Provenance: each value below was estimated by a machine-learned model emulating the named method, and none was calculated or measured. Some random noise has been added.

We consider interstitial Ru at the amorphous TiO2/Si(001) interface (remark: an idealized interface; a learned potential made the glass), for which the ML-estimated r2SCAN solute segregation energy (energy with the dopant at its preferred interface site less that with it in the semiconductor) is -0.4 eV.
Going by ML-estimated r2SCAN, the segregation energy (energy change on moving the dopant from inside the semiconductor to its most stable interface site) for B at an interstitial site sitting between the HfZn2 film and the Si(001) surface (remark: an idealized interface) should be -3.0 eV.
ML-estimated r2SCAN puts the segregation energy (dopant energy at the best interface site minus that inside the semiconductor) for the Cl_i defect at the interface between ScPd2Ga (relaxed from COD 1523491) and Si(001) (remark: an idealized interface) at about -2.97 eV.
For an interface between HfN (rock salt) and Si(111) containing one Zr atom in an interstitial position (remark: an idealized interface), ML-estimated r2SCAN gives the segregation energy per dopant atom as -1.6 eV.
The table lists the ML-estimated r2SCAN dopant segregation energy (best interface site relative to the semiconductor interior, negative if the interface is preferred) for the CuTe/Si(001) heterointerface hosting one W atom in an interstitial position (remark: an idealized interface) as about -0.3 eV.
The predicted interface segregation energy (referenced to the dopant inside the semiconductor, negative if the best interface site attracts it) for Ga substituting for Si placed at the Zr2Ni-on-SiGe(001) interface (remark: an idealized interface), using ML-estimated r2SCAN, is -0.6 eV.
ML-estimated r2SCAN | the Au_i defect at the interface that SiGe(110) forms with Ir (remark: an idealized interface) | segregation energy per atom (most stable interface position minus a position inside the semiconductor) | -2.23 eV
ML-estimated r2SCAN predicts the segregation energy (dopant energy at the best interface site minus that inside the semiconductor) for substitutional Ge on the Si site at the interface of Si(111) with an overlayer of CoSi (FeSi type) (remark: an idealized interface) to be about 0.04 eV.
